Neural-network predictions for real and hypothetical materials.

We ran ML-r2SCAN on niobium in iridium at 900 K and found that its grain boundary segregation free energy is -0.31 eV.